Estimated by a model fitted to DFT

At the surrogate HSE06 level, a pair made of Nb at the Si position and B at the Si position in α-quartz silica shows a complex binding energy (energy released on pairing) for B_Si^{0} + Nb_Si^{1+} ⇌ (B_Si-Nb_Si)^{1+} of 0.43 eV. At the ML-predicted HSE06 level, N on O's site next to Re on La's site in hexagonal La2O3 in P-3m1 shows a complex binding energy (energy released on pairing) for N_O^{1-} + Re_La^{3-} ⇌ (N_O-Re_La)^{4-} of 0.08 eV. At the ML-estimated HSE06 level, a pair made of Sr at the W position and Al at the W position in 2H-tungsten diselenide in P63/mmc, no. 194 shows a complex binding energy (energy released on pairing) for E_F = E_v + E_g/2 of 0.88 eV. According to ML-estimated HSE06, a pair made of interstitial Si and a substitutional N impurity in diamond cubic silicon has a complex binding energy (energy released on pairing) for neutral pair from neutral constituents of 3.06 eV.